Estimated by a model fitted to DFT

ML-HSE06 predicts that Fe at a site normally held by Si paired with the Ag_Si substitutional defect at nearest-neighbour distance in HfSiO4 (I41/amd) has a reaction energy gain for Ag_Si(+1) + Fe_Si(+1) → Ag_Si–Fe_Si(+2) of 0.3 eV.
ML-HSE06 gives the Si_C-N_i complex in C (Fd-3m) an energy gain upon Si_C(0) + N_i(+1) → Si_C–N_i(+1) of 0.74 eV.
ML-HSE06 gives a nearest-neighbor pair of tin substituting for boron and aluminum in place of one boron atom in h-BN (remark: shallow levels aren't counted) a +1/-1 level, VBM-referenced of 3.32 eV.
surrogate r2SCAN predicts that Mn_i, q = 0 in quartz-type GeO2 has a migration barrier of 0.37 eV.
estimated HSE06 predicts that the first-neighbour pair formed by Pd occupying one Si site and Fe at a site normally held by Si in 3C-SiC has a binding energy (positive if they attract) (Fermi level at mid-gap) of 0.28 eV.
estimated HSE06 predicts that C on O's site next to Cd on Zn's site in wurtzite ZnO has an energy gain upon C_O(+1) + Cd_Zn(0) → C_O–Cd_Zn(+1) of 0.69 eV.
ML-predicted HSE06 gives a complex of La at a Ga site and a Cu atom at an interstitial site in wurtzite GaN a binding energy for E_F pinned at the valence band's top of 0.13 eV.
ML-predicted HSE06 gives a complex of the W-on-Al substitution and a single Si atom replacing Al at nearest-neighbour separation in wurtzite AlN (remark: shallow levels aren't counted) a transition level for +2/+1 relative to the VBM of 3.35 eV.
estimated HSE06 predicts that La interstitial carrying total charge +3 in BAs (zinc-blende) has an energy barrier for diffusion (excluding formation) of 2.45 eV.
ML-estimated HSE06 gives the interstitial Hf atom in the +4 charge state in WSe2 (bulk 2H) an activation energy for migration of 1.69 eV.
surrogate HSE06 predicts that the Y_Hf-N_i complex in m-HfO2 has a charge-neutral pair binding energy of 2.6 eV.
ML-HSE06 gives the nearest-neighbour pair of the P_O substitutional defect and one Ge atom in place of a host In atom in bixbyite In2O3 a binding energy associated with Ge_In(+1) + P_O(+5) → Ge_In–P_O(+6) of -0.82 eV.
ML-predicted HSE06 gives the nearest-neighbour configuration of the Sr-on-Al substitution and the Re-on-Al substitution in alpha-Al2O3 (R-3c) (remark: shallow levels aren't counted) a thermodynamic charge transition level (-2/-3) from the valence band of 7.75 eV.
surrogate HSE06 gives C at an In site paired with Cl replacing an As atom in In0.5Ga0.5As, with In and Ga in alternate (001) planes (the real alloy is mostly random) (remark: shallow levels aren't counted) a transition level below conduction band (+3/+2) of 0.61 eV.
ML-predicted HSE06 predicts that substitutional Na on the Zr site paired with substitutional Mg on the Zr site at nearest-neighbour distance in HfZrO4 (Pc) (an ordered alloy) has an equilibrium binding energy at the host's own trapped hole's level of 1.01 eV.
ML-estimated HSE06 gives Sc on Y's site next to a vacancy of O in bixbyite Y2O3 a binding energy (positive if they attract) (between neutral defects) of 0.15 eV.
surrogate HSE06 gives the Sn-on-Si substitution paired with C on the Si sublattice at nearest-neighbour distance in β-Si3N4 a fixed-charge binding energy (q = -4) of -0.02 eV.
ML-estimated HSE06 predicts that Ga occupying one P site and one Ga atom in place of a host In atom on neighbouring sites in zinc-blende InP (F-43m) (remark: shallow levels aren't counted) has a thermodynamic charge transition level (0/-1) from the valence band of 0.9 eV.
surrogate HSE06 predicts that the P interstitial [+3] in YOF (rhombohedral) has a hopping barrier for long-range diffusion of 1.54 eV.
ML-estimated r2SCAN gives interstitial Al in the 0 charge state in SiO2 (α-quartz) a migration barrier of 1.09 eV.
ML-estimated HSE06 predicts that W on Zr's site next to interstitial Cu in m-ZrO2 (remark: shallow levels aren't counted) has a (-2/-3) level measured from the valence band maximum of 5.12 eV.
ML-estimated HSE06 gives a complex of nitrogen at an oxygen site and a Nb_Zr substitution in zircon, ZrSiO4 a neutral binding energy of 2.36 eV.
ML-HSE06 gives the Cl interstitial next to a single Mg atom replacing Ga in ZB GaAs (remark: shallow levels aren't counted) a 0/-2 level relative to the VBM of 1.05 eV.
ML-estimated HSE06 predicts that C on Ge's site next to interstitial Fe in SiGe, ordered as zinc blende (the real alloy is random) has a binding energy (attraction positive) for C_Ge(0) + Fe_i(0) → C_Ge–Fe_i(0) of 0.06 eV.